ML-DFT-HSE06 gives magnesium substituting for antimony (MgSb) in ordered AlSb0.125As0.875 in F-43m (remark: further charges may be stable) a transition level above valence band (0/-1) of 1.0 eV.

ML-DFT-r2SCAN gives the (001) surface of Cs3BeF5 in I4/mcm an ionization potential of 5.6 eV.

ML-DFT-HSE06 predicts that La2P3 in Pa-3 has a predicted band gap of 0.2 eV.

ML-r²SCAN with hybrid band edges predicts that the a-Ge2Pr2O7–4H-SiC interface (remark: a learned potential made the glass; this method failed a lab check; 4f levels left out) has an electron barrier of 0.4 eV.